Formula & Symmetry & Theory & Result \\
\hline
triclinic ZrSc$_2$O$_6$ (zirconium scandium oxide) & #2 & ML-r²SCAN & bulk modulus B 178 GPa \\
hexagonal Pt(10$\bar{1}$0) surface & #194 & an ML model of the study of adsorption in HSE06 (starting from r²SCAN's structures) & HSE06 adsorption energy of CO -1.83 eV \\